Machine-learning estimates, not calculations

When the Beᵢ–Sn(Si) pair in beta-N₄Si₃ (space group P6₃/m) is calculated with ML-predicted HSE06 hybrid DFT, the binding energy Eb (energy cost of separating the pair) for (Sn(Si)-Beᵢ)⁻² from Sn(Si)⁻² + Beᵢ⁰ is 1.01 eV. When the Nᵢ–Bi(C) pair in 4H-CSi is calculated with surrogate HSE06 hybrid DFT, the binding energy Eb (energy cost of separating the pair) for (Bi(C)-Nᵢ)⁺¹ from Bi(C)⁺¹ + Nᵢ⁰ is 0.09 eV. We ran estimated HSE06 hybrid DFT on the Vac(Si)–Ge(Si) pair in Si and found that its binding energy Eb (energy cost of separating the pair) for n-type limit, EF = Ec is 0.39 eV. We ran ML-estimated HSE06 hybrid DFT on Sc on Hf's site next to interstitial Na in monoclinic HfO2 (space group P21/c) and found that its binding energy Eb (energy cost of separating the pair) for EF = Ev + Eg/2 is 0.53 eV. When the Oᵢ–La(Zr) pair in monoclinic O₂Zr (space group P2₁/c) is calculated with ML-HSE06 hybrid DFT, the binding energy Eb (energy cost of separating the pair) for (La(Zr)-Oᵢ)⁻¹ from La(Zr)⁻¹ + Oᵢ⁰ is 0.49 eV. We ran surrogate HSE06 hybrid DFT on Br on As's site next to Ga on As's site in zinc-blende GaAs (space group F-43m) and found that its binding energy Eb (energy cost of separating the pair) for (Br(As)-Ga(As))⁺¹ from Br(As)⁺² + Ga(As)⁻¹ is 0.68 eV. We ran ML-HSE06 hybrid DFT on the Na(Al)–Ca(Al) pair in α-Al₂O₃ (space group R3̄c) and found that its binding energy Eb (energy cost of separating the pair) for neutral pair from neutral constituents is 1.27 eV. We ran ML-estimated HSE06 hybrid DFT on Cl on N's site next to Hf on Ga's site in wurtzite GaN (space group P63mc) and found that its binding energy Eb (energy cost of separating the pair) for (Cl(N)-Hf(Ga))⁺¹ from Cl(N)⁰ + Hf(Ga)⁺¹ is 0.17 eV. When the Sr(Ga)–O(Ga) pair in GaInO₄Zn (space group P2/m) (an ordered alloy) is calculated with ML-estimated HSE06 hybrid DFT, the binding energy Eb (energy cost of separating the pair) for (O(Ga)-Sr(Ga))⁺¹ from O(Ga)⁺¹ + Sr(Ga)⁰ is 1.61 eV. We ran estimated HSE06 hybrid DFT on the Sc(Be)–C(O) pair in bromellite (BeO) and found that its binding energy Eb (energy cost of separating the pair) for (C(O)-Sc(Be))⁺¹ from C(O)⁰ + Sc(Be)⁺¹ is 0.83 eV. When the In(Cd)–Br(Te) pair in CdTe is calculated with surrogate HSE06 hybrid DFT, the binding energy Eb (energy cost of separating the pair) for (Br(Te)-In(Cd))⁺² from Br(Te)⁺¹ + In(Cd)⁺¹ is -0.28 eV. When the Cuᵢ–S(C) pair in cubic diamond (C) is calculated with ML-predicted HSE06 hybrid DFT, the binding energy Eb (energy cost of separating the pair) for (S(C)-Cuᵢ)⁺² from S(C)⁺¹ + Cuᵢ⁺¹ is -0.42 eV.